Estimates, from a fitted model

For each compound: ML-estimated formation enthalpy per atom [eV/atom]; ML-estimated bulk modulus [gigapascals]
CsSi7, -0.07 81
Ag2PtF6, -1.38 32.8
Ba3La3Br2, -1.04 24.5
AgPrF4, -3.25 77
Ba2NiSO6, -2.39 79
Rh17Sb4, -0.19 213
Mg3S2, -1.26 60
InMoN3, -0.10 89
tetragonal GePt3 (space group P4/mbm), -0.40 228
Ag2Ti4S9, -1.19 84
InAs3O9, -1.51 51
orthorhombic AlCrCoO4 (space group Imma), -2.52 204
SrCe0.92Y0.08O2.975, -3.53 112
As3Zn2, -0.22 64
Al0.8366Mg0.0534B2, -0.15 169
Cs0.74K0.26Cl, -2.29 17.9
MnCrSe4, -0.62 50
Li3Zr2H6I3O7, -1.88 24.9
Ga2Te6Se3, -0.26 30.1
cubic Y3Sc5O12 (space group Ia-3d), -3.95 170
MoN2, -0.25 333
Ba2Ca2SiTe2O12, -2.61 97
Gd10Lu9S27, -2.31 80
RhAg4, 0.09 124